# Surrogate-model predictions for possibly hypothetical materials (not first-principles results)

Re(0001) on Si2N2O(110) (sinoite structure)
functional: ML-r²SCAN+rVV10
remark: this method failed a lab check
work of separation: 2.16 J/m²

Ga(010) in contact with sinoite-structured Si2N2O(010)
functional: ML-r²SCAN+rVV10
remark: this method failed a lab check
work of separation: 1.66 J/m²

Sb(0001) in contact with orthorhombic perovskite-structured LaGaO3(010)
functional: ML-r²SCAN+rVV10
remark: this method failed a lab check
work of separation: 1.15 J/m²

Mo(110) on HfSiO4(101) (zircon structure)
functional: ML-r²SCAN+rVV10
remark: this method failed a lab check
work of separation: 1.68 J/m²

Nb(110) in contact with ThH2-structured Pt2Si(112)
functional: ML-r²SCAN+rVV10
remark: this method failed a lab check
work of separation: 4.20 J/m²

Co(0001) in contact with rhombohedral MoB2-structured MoB2(01−12)
functional: ML-r²SCAN+rVV10
remark: this method failed a lab check
work of separation: 3.82 J/m²

Zn(0001) in contact with anti-CdI2-structured Nb2C(01−11)
functional: ML-r²SCAN+rVV10
remark: this method failed a lab check
work of separation: 2.55 J/m²

Ba(110) in contact with tugarinovite-structured MoO2(100)
functional: ML-r²SCAN+rVV10
remark: this method failed a lab check
work of separation: 1.97 J/m²